La$_{3}$Fe$_{6}$P$_{3}$PbO$_{21}$ (space group Imma, orthorhombic) by ML-r2SCAN+U (remark: without LO-TO splitting) => maximum zone-center phonon frequency (no LO-TO splitting) 1018 cm^-1